Rough figures, taken from calculations and perturbed at random.

Applied to the AlN/Ga0.875Al0.125N heterojunction, strained to AlN (0001), approximate HSE06 with spin–orbit coupling gives the CBM of the second layer relative to the first layer as about -1.44 eV.
Density functional theory with approximate HSE06 with spin–orbit coupling puts the CBM of the second layer relative to the first layer for the Ga0.5In0.5P/AlP0.25As0.75 heterojunction, strained to GaAs (001) at -0.37 eV.
In this work, the CBM of the second layer relative to the first layer for the Ga0.4375In0.5625As/Al0.375Ga0.625As0.8125Sb0.1875 heterojunction, strained to In0.375Ga0.625As (001) at the approximate HSE06 with spin–orbit coupling level is 0.85 eV.
In approximate HSE06 with spin–orbit coupling, the CBM of the second layer relative to the first layer associated with the In0.3125Ga0.6875As0.5Sb0.5/MgS0.4375Se0.1875Te0.375 heterojunction, strained to InP (110) (remark: this method failed a lab check: barrier for electrons) is 0.79 eV.
